| Crystal | Method | Remark | Electron barrier [eV] |
|---|---|---|---|
| monolayer ZrS3 on Pd(111) | ML-r2SCAN+rVV10 with HSE06 band edges | this method failed a lab check | 0.4 |